ZnCdTe (87.5% Zn)/InAlAs (50% In) heterostructure, coherently strained to (110)-oriented InP by ML-HSE06 with spin–orbit coupling (remark: this method failed a lab check) → conduction-band offset (In0.5Al0.5As minus Zn0.875Cd0.125Te) -0.7 eV
InGaAs (18.75% In)/InGaP (12.5% In) heterostructure, coherently strained to (001)-oriented GaAs by ML-HSE06 with spin–orbit coupling (remark: this method failed a lab check) → conduction-band offset (In0.125Ga0.875P minus In0.1875Ga0.8125As) 0.3 eV
In0.125Al0.875As0.625Sb0.375/InAlAs (62.5% In) heterostructure, coherently strained to (001)-oriented InP by ML-HSE06 with spin–orbit coupling (remark: this method failed a lab check) → conduction-band offset (In0.625Al0.375As minus In0.125Al0.875As0.625Sb0.375) -0.6 eV
In0.1875Al0.5Ga0.3125P/Hg0.5Cd0.25Mg0.25Se on AlAs0.4375Sb0.5625(110) by ML-HSE06 with spin–orbit coupling (remark: this method failed a lab check) → conduction-band offset (Hg0.5Cd0.25Mg0.25Se minus In0.1875Al0.5Ga0.3125P) -0.7 eV
In0.1875Al0.625Ga0.1875As0.5P0.5/SiGe (46.875% Ge) heterostructure, coherently strained to (001)-oriented Si0.15625Ge0.84375 by ML-HSE06 with spin–orbit coupling (remark: this method failed a lab check) → conduction-band offset (Si0.53125Ge0.46875 minus In0.1875Al0.625Ga0.1875As0.5P0.5) -0.3 eV
InP/Al0.5625Ga0.4375P on GaP(001) by ML-HSE06 with spin–orbit coupling (remark: this method failed a lab check) → conduction-band offset (Al0.5625Ga0.4375P minus InP) 0.2 eV
ZnCdSe (50% Zn)/Cd0.5Mg0.5S0.5Se0.5 heterostructure, coherently strained to (001)-oriented InAs by ML-HSE06 with spin–orbit coupling (remark: this method failed a lab check) → conduction-band offset (Cd0.5Mg0.5S0.5Se0.5 minus Zn0.5Cd0.5Se) 0.4 eV
Al0.4375Ga0.5625Sb/Al0.875Ga0.125As0.75Sb0.25 on InAs(110) by ML-HSE06 with spin–orbit coupling (remark: this method failed a lab check) → conduction-band offset (Al0.875Ga0.125As0.75Sb0.25 minus Al0.4375Ga0.5625Sb) -0.3 eV
In0.1875Al0.125Ga0.6875As/AlAsSb (75% Sb) heterostructure, coherently strained to (001)-oriented GaAs by ML-HSE06 with spin–orbit coupling (remark: this method failed a lab check) → conduction-band offset (AlAs0.25Sb0.75 minus In0.1875Al0.125Ga0.6875As) 0.1 eV
AlGaN (31.25% Al)/InAlN (25% In) heterostructure, coherently strained to (0001)-oriented AlN by ML-HSE06 with spin–orbit coupling (remark: this method failed a lab check) → conduction-band offset (In0.25Al0.75N minus Al0.3125Ga0.6875N) -0.4 eV
InGaAs (37.5% In)/InAlP (37.5% In) heterostructure, coherently strained to (001)-oriented ZnSe by ML-HSE06 with spin–orbit coupling (remark: this method failed a lab check) → conduction-band offset (In0.375Al0.625P minus In0.375Ga0.625As) 0.4 eV
HgMgSe (68.75% Hg)/Ge heterostructure, coherently strained to (001)-oriented InP by ML-HSE06 with spin–orbit coupling (remark: this method failed a lab check) → conduction-band offset (Ge minus Hg0.6875Mg0.3125Se) 0.5 eV
GaAs/AlGaAs (6.25% Al) heterostructure, coherently strained to (001)-oriented AlP by ML-HSE06 with spin–orbit coupling (remark: this method failed a lab check) → conduction-band offset (Al0.0625Ga0.9375As minus GaAs) 0.0 eV
CdMgTe (68.75% Cd)/CdSeTe (43.75% Te) heterostructure, coherently strained to (110)-oriented CdTe by ML-HSE06 with spin–orbit coupling (remark: this method failed a lab check) → conduction-band offset (CdSe0.5625Te0.4375 minus Cd0.6875Mg0.3125Te) -0.8 eV
InP/InAlAs (18.75% In) heterostructure, coherently strained to (110)-oriented Al0.5625Ga0.4375As by ML-HSE06 with spin–orbit coupling (remark: this method failed a lab check) → conduction-band offset (In0.1875Al0.8125As minus InP) 0.3 eV
InGaAs (75% In)/InGaAs (87.5% In) heterostructure, coherently strained to (001)-oriented GaSb by ML-HSE06 with spin–orbit coupling (remark: this method failed a lab check) → conduction-band offset (In0.875Ga0.125As minus In0.75Ga0.25As) 0.0 eV
Al0.4375Ga0.5625N/In0.0625Al0.5Ga0.4375N on GaN(0001) by ML-HSE06 with spin–orbit coupling (remark: this method failed a lab check) → conduction-band offset (In0.0625Al0.5Ga0.4375N minus Al0.4375Ga0.5625N) -0.1 eV
Al0.8125Ga0.1875N/In0.3125Al0.25Ga0.4375N on ZnO(10−10) by ML-HSE06 with spin–orbit coupling (remark: this method failed a lab check) → conduction-band offset (In0.3125Al0.25Ga0.4375N minus Al0.8125Ga0.1875N) -1.3 eV
InAs/AlGaSb (68.75% Al) heterostructure, coherently strained to (110)-oriented InAs by ML-HSE06 with spin–orbit coupling (remark: this method failed a lab check) → conduction-band offset (Al0.6875Ga0.3125Sb minus InAs) 1.3 eV
ZnCdTe (62.5% Zn)/ZnTe heterostructure, coherently strained to (001)-oriented ZnTe by ML-HSE06 with spin–orbit coupling (remark: this method failed a lab check) → conduction-band offset (ZnTe minus Zn0.625Cd0.375Te) 0.3 eV
InGaAs (43.75% In)/ZnMgSe (75% Zn) heterostructure, coherently strained to (001)-oriented GaAs by ML-HSE06 with spin–orbit coupling (remark: this method failed a lab check) → conduction-band offset (Zn0.75Mg0.25Se minus In0.4375Ga0.5625As) 0.5 eV
InAlN (25% In)/In0.25Al0.375Ga0.375N heterostructure, coherently strained to (0001)-oriented GaN by ML-HSE06 with spin–orbit coupling (remark: this method failed a lab check) → conduction-band offset (In0.25Al0.375Ga0.375N minus In0.25Al0.75N) -0.3 eV
InGaP (50% In)/InAlAs (43.75% In) heterostructure, coherently strained to (001)-oriented InAs0.625P0.375 by ML-HSE06 with spin–orbit coupling (remark: this method failed a lab check) → conduction-band offset (In0.4375Al0.5625As minus In0.5Ga0.5P) 0.2 eV
In0.4375Al0.375Ga0.1875As0.875Sb0.125/InGaAs (87.5% In) heterostructure, coherently strained to (110)-oriented InAs0.4375P0.5625 by ML-HSE06 with spin–orbit coupling (remark: this method failed a lab check) → conduction-band offset (In0.875Ga0.125As minus In0.4375Al0.375Ga0.1875As0.875Sb0.125) -0.4 eV
In0.3125Al0.6875As0.5P0.5/GaAs0.125P0.875 on GaAs(001) by ML-HSE06 with spin–orbit coupling (remark: this method failed a lab check) → conduction-band offset (GaAs0.125P0.875 minus In0.3125Al0.6875As0.5P0.5) -0.1 eV
InGaAs (75% In)/In0.5Al0.3125Ga0.1875P heterostructure, coherently strained to (001)-oriented GaSb by ML-HSE06 with spin–orbit coupling (remark: this method failed a lab check) → conduction-band offset (In0.5Al0.3125Ga0.1875P minus In0.75Ga0.25As) 0.8 eV
Al0.4375Ga0.5625As/Al0.25Ga0.75P0.6875Sb0.3125 on GaAs(001) by ML-HSE06 with spin–orbit coupling (remark: this method failed a lab check) → conduction-band offset (Al0.25Ga0.75P0.6875Sb0.3125 minus Al0.4375Ga0.5625As) -0.1 eV
AlSb/GaAs0.1875Sb0.8125 on GaP0.625Sb0.375(001) by ML-HSE06 with spin–orbit coupling (remark: this method failed a lab check) → conduction-band offset (GaAs0.1875Sb0.8125 minus AlSb) 0.2 eV
Si/Si0.46875Ge0.53125 on Si0.25Ge0.75(001) by ML-HSE06 with spin–orbit coupling (remark: this method failed a lab check) → conduction-band offset (Si0.46875Ge0.53125 minus Si) 0.5 eV
Hg0.6875Cd0.3125Te/Hg0.5625Mg0.4375Te on CdTe(110) by ML-HSE06 with spin–orbit coupling (remark: this method failed a lab check) → conduction-band offset (Hg0.5625Mg0.4375Te minus Hg0.6875Cd0.3125Te) 0.5 eV
Zn0.4375Mg0.5625S0.6875Te0.3125/HgZnS (56.25% Hg) heterostructure, coherently strained to (110)-oriented GaAs by ML-HSE06 with spin–orbit coupling (remark: this method failed a lab check) → conduction-band offset (Hg0.5625Zn0.4375S minus Zn0.4375Mg0.5625S0.6875Te0.3125) -1.4 eV
Si0.78125Ge0.125Sn0.09375/Ge heterostructure, coherently strained to (110)-oriented GaAs by ML-HSE06 with spin–orbit coupling (remark: this method failed a lab check) → conduction-band offset (Ge minus Si0.78125Ge0.125Sn0.09375) 0.3 eV